Estimates for ideal, clean interfaces

- 1T-PtTe2(0001) grown on trigonal Ag2F(01-11): ML-r²SCAN+rVV10 work of separation (WoS) 0.8 J/m2
- cubic RuAl(110) grown on monoclinic Ga2O3(100): ML-r²SCAN+rVV10 (remark: this method failed a lab check: work of separation) work of separation (WoS) 1.1 J/m2
- rutile RuO2(110) grown on tetragonal CuAu(001): ML-r²SCAN+rVV10 work of separation (WoS) 2.5 J/m2
- chalcopyrite MgGeAs2(001) grown on rhombohedral GeTe(11-20): ML-r²SCAN+rVV10 work of separation (WoS) 0.9 J/m2
- cubic Si(110) grown on orthorhombic LaFeO3(100): ML-r²SCAN+rVV10 work of separation (WoS) 2.1 J/m2
- orthorhombic Ag3Sn(100) grown on cubic TbHg(111): ML-r²SCAN+rVV10 work of separation (WoS) 1.9 J/m2
- B2 YAg(111) grown on monoclinic In2Ge2O7(010): ML-r²SCAN+rVV10 (remark: this method failed a lab check: work of separation) work of separation (WoS) 3.1 J/m2
- rhombohedral ZnTiO3(0001) grown on rhombohedral InF3(0001): ML-r²SCAN+rVV10 work of separation (WoS) 1 J/m2
- hexagonal TaB2(10-11) grown on tetragonal Sn(110): ML-r²SCAN+rVV10 work of separation (WoS) 1.5 J/m2
- P213 CoSi(110) on Fddd InOF(101): ML-r²SCAN+rVV10 (remark: this method failed a lab check: work of separation) work of separation (WoS) 1.5 J/m2
- orthorhombic Pd7Se4(110) grown on antifluorite Be2C(111): ML-r²SCAN+rVV10 (remark: this method failed a lab check: work of separation) work of separation (WoS) 1.6 J/m2
- hexagonal AcCl3(10-10) grown on orthorhombic PtO2(100): ML-r²SCAN+rVV10 work of separation (WoS) 1.2 J/m2
- Pm-3m ZrIr3(100) on P-3m1 CaMg2Bi2(0001): ML-r²SCAN+rVV10 (remark: this method failed a lab check: work of separation) work of separation (WoS) 2.9 J/m2
- cubic CoSi2(111) grown on rhombohedral RhF3(0001): ML-r²SCAN+rVV10 (remark: this method failed a lab check: work of separation) work of separation (WoS) 3.8 J/m2
- tetragonal MnPd(110) grown on rhombohedral RbHoSe2(0001): ML-r²SCAN+rVV10 (remark: this method failed a lab check: work of separation) work of separation (WoS) 0.4 J/m2
- cubic BaMoO3(110) grown on mullite-type Bi2Al4O9(010): ML-r²SCAN+rVV10 (remark: this method failed a lab check: work of separation) work of separation (WoS) 0.9 J/m2
- film of Cr(110) on AlN(11−20): ML-r²SCAN+rVV10 (remark: this method failed its lab check) interfacial cleavage energy 2.6 J/m2
- cubic VN(100) grown on monoclinic Ni3Sn4(001): ML-r²SCAN+rVV10 work of separation (WoS) 1.5 J/m2
- tetragonal V3B2(100) grown on monoclinic Ga2O3(100): ML-r²SCAN+rVV10 (remark: this method failed a lab check: work of separation) work of separation (WoS) 2.7 J/m2
- film of Cu(001) on GaN(11−20): ML-r²SCAN+rVV10 (remark: this method failed its lab check) interfacial cleavage energy 1.9 J/m2
- Pnma PdSi(011) on Im-3m W(110): ML-r²SCAN+rVV10 work of separation (WoS) 3.8 J/m2
- hexagonal Cd(10-11) grown on tetragonal MoSi2(001): ML-r²SCAN+rVV10 work of separation (WoS) 1.5 J/m2
- fcc Co(110) grown on tetragonal Ta2Se(001): ML-r²SCAN+rVV10 work of separation (WoS) 1.3 J/m2
- fcc Cu(100) grown on cubic PbS(100): ML-r²SCAN+rVV10 (remark: this method failed a lab check: work of separation) work of separation (WoS) 1.4 J/m2